Properties predicted by machine learning for real and hypothetical materials:

Compound  Symmetry  Case  Functional  Remark  Result
Sr$_{6}$Y$_{2}$Ga$_{4}$O$_{15}$  C2, no. 5  substitutional Li on the Sr site, in the growth regime where the defect forms most readily  ML-r2SCAN with HSE06 band edges  further charges may be stable  defect formation energy at mid-gap 0.52 eV
Al3B2  C2/m  (110) surface  ML-r2SCAN  -  E$_{ads}$(F) from r2SCAN -2.20 eV
(110)-oriented Nb$_{4}$MoFe surface  P4/mmm, no. 123  -  ML-PBEsol  -  specific surface energy 2.59 J/m²
amorphous Ge$_{0.34}$In$_{0.31}$Sn$_{0.2}$Ga$_{0.15}$O$_{x}$  -  -  ML-r2SCAN  a learned potential made the glass  low-frequency dielectric constant 12.4
IrPtGe$_{2}$  P2$_{1}$/m, no. 11  -  ML-r2SCAN  -  enthalpy of formation -0.46 eV per atom
(001)-oriented ZrTa$_{8}$W$_{7}$N$_{8}$ surface  C2/m, no. 12  -  an ML model of the study of adsorption in HSE06+D4 (starting from r2SCAN+rVV10's structures)  -  ΔE_O* (HSE06+D4) -0.26 eV
BaCeCuSe$_{2}$Sb  Cmcm, no. 63  -  ML-r2SCAN+rVV10  -  electron band mass 1.81 mₑ
(100)-oriented ScAuSn surface  F$\bar{4}$3m, no. 216  from the bulk band edges  ML-r2SCAN  -  VBM depth below vacuum 4.02 eV
Al$_{3}$LaO$_{6}$  R$\bar{3}$, no. 148  -  ML-GW (G₀W₀@r2SCAN)  -  estimated VBM–CBM gap 7.14 eV
BiAs$_{2}$Se$_{6}$  C2/c, no. 15  -  ML-r2SCAN  -  enthalpy of formation -0.09 eV per atom
Y8Zn3Cu4Ru  P-3m1  -  ML-r2SCAN  -  estimated VBM–CBM gap 0.00 eV
Ti$_{6}$Al$_{2}$InRe$_{4}$B$_{9}$  P6$_{3}$/mmc, no. 194  -  ML-r2SCAN  -  α$_{V}$/3 at room temperature 6.4 ppm/K
Nb$_{3}$Os deposited on GaN (10$\bar{1}$0)  -  -  ML-r2SCAN with HSE06 band edges  this method failed a lab check  Φ$_{Bn}$ 0.78 eV
YSc0.75In0.25O3/KTaO3 on BaZrO3(001)  -  -  an ML model of a dielectric-dependent hybrid + SOC  this method failed a lab check  barrier height for holes going from YSc$_{0.75}$In$_{0.25}$O$_{3}$ to KTaO$_{3}$ -0.21 eV
LaAuSn  P-62m  neutral Au vacancy, Au-rich  ML-r2SCAN  -  formation enthalpy 1.29 eV
amorphous Ta0.6Si0.4O2.3 on GaN  -  -  ML-r2SCAN with hybrid band edges  a learned potential made the glass; this method failed a lab check  barrier height for electrons going from GaN to Ta$_{0.6}$Si$_{0.4}$O$_{2.3}$ 1.73 eV
(100)-oriented BeAlF$_{5}$ surface  C2/c, no. 15  from the bulk band edges  ML-r2SCAN  -  VBM depth below vacuum 10.50 eV
amorphous Sn45Sb11Te44  -  -  ML-r2SCAN with HSE06's shift  a learned potential made the glass; this method failed a lab check  estimated optical gap E$_{opt}$ from Tauc extrapolation 0.33 eV
CuBOS  Cc  S on O's site, in the growth that favours it most  ML-r2SCAN with HSE06 band edges  further charges may be stable  defect formation energy at mid-gap 1.59 eV
Li$_{2}$Al$_{2}$Mo$_{3}$TeO$_{16}$  Cmm2, no. 35  -  ML-r2SCAN  -  electronic contribution to the dielectric constant from r2SCAN 4.64
Zr  Im$\bar{3}$m, no. 229  dilute Sc dopant  ML-r2SCAN  -  solution energy referenced to the solute's elemental chemical potential 0.16 eV
TaTi$_{2}$Si$_{2}$AuO$_{3}$  P$\bar{3}$m1, no. 164  -  ML-r2SCAN  -  estimated VBM–CBM gap 0.00 eV
La2Rh6As3  P-62m  -  ML-r2SCAN  -  bulk resistivity at room temperature 102 uOhm cm
ZrCu$_{4}$Ag$_{2}$MoS$_{8}$  Pnma, no. 62  -  ML-HSE06  -  estimated VBM–CBM gap 1.49 eV
amorphous Hf48Si45Ge7 oxynitride with 64% N  -  -  ML-r2SCAN  a learned potential made the glass  low-frequency dielectric constant 15.4
DyScZn$_{2}$Ga$_{2}$  P4/mmm, no. 123  neutral vacancy on the Zn sublattice, Zn-rich chemical potentials  ML-r2SCAN  -  formation enthalpy 1.32 eV
GaB$_{2}$As$_{3}$  Cc, no. 9  As-on-B antisite  ML-HSE06  further charges may be stable  charge-state transition level (1+/0) referenced to the VBM 1.04 eV
amorphous Si–P–C (28 at.% Si, 34 at.% P and 38 at.% C, 2.455 g/cm3)  -  -  ML-r2SCAN+rVV10  a learned potential made the glass  formation energy per atom (E$_{form}$) 0.22 eV per atom
Cr$_{3}$Ga deposited on Si (111)  -  -  ML-r2SCAN  -  interface energy per unit area 0.95 J/m²
YTaO$_{4}$ (010) (M′-fergusonite type)/Au (001) interface  -  -  ML-r2SCAN+rVV10 with HSE06 band edges  -  Φ$_{Bn}$ 1.76 eV
Y3Ta2Fe3O14  P-6  -  ML-r2SCAN  without LO-TO splitting  highest Γ-point phonon frequency 827 cm⁻¹
CdZnGaAsS$_{2}$  P3m1, no. 156  -  ML-r2SCAN+rVV10  -  isotropic average of the lattice thermal conductivity tensor at room temperature without isotopic disorder (phonon Boltzmann equation, r2SCAN meta-GGA) 12.8 W/m-K